Estimates, from a fitted model

Key facts about BeSeO4
• ML-estimated formation enthalpy: -1.48 eV/atom